Approximate values from a learned model for materials that may not exist

[ML-HSE06] NaLi3Cu2I9F3 (P21/c): ion-clamped dielectric constant = 5.64
[ML-r²SCANh] Zn4Cu2SnGe2S12 (P-1): ion-clamped dielectric constant = 6.17
[ML-r²SCAN+U and HSE06] Hf15VO32 (P1): ion-clamped dielectric constant = 4.35
[ML-r²SCANh] Tb3DySn2S10 (I4/mmm): ion-clamped dielectric constant = 7.18
[ML-r2SCAN] Si16BiN15 (I-43m): ε_∞ (r2SCAN) = 6.06
[ML-HSE06] plutonium dioxide (I41md): ion-clamped dielectric constant = 5.36
[ML-HSE06] Zn2SnGeN4 (I-4): ion-clamped dielectric constant = 5.79
[ML-r2SCAN] ThMg3TaN5 (R-3m): ion-clamped dielectric constant = 7.51
[ML-r2SCAN] LiIr(SO4)2 (C2/m): ion-clamped dielectric constant = 3.25
[ML-r2SCAN] BaMnV2O8 (C2/m): ε_∞ (r2SCAN) = 4.39
[ML-r2SCAN] AlHF2 (C2/c): ion-clamped dielectric constant = 2.23
[ML-r2SCAN] Mg5Zn5Si2Ge2N12 (P21): ε_∞ (r2SCAN) = 4.88
[ML-r2SCAN] Ca2MgN2 (P21/c): ion-clamped dielectric constant = 5.47
[ML-HSE06] Li4CeCoCu2WO10 (C2/m): ion-clamped dielectric constant = 4.49
[ML-r2SCAN] sodium dithiophosphate (Pbca): ε_∞ (r2SCAN) = 2.94
[ML-r²SCANh] Ba2ZrO4 (C2/m): ion-clamped dielectric constant = 3.88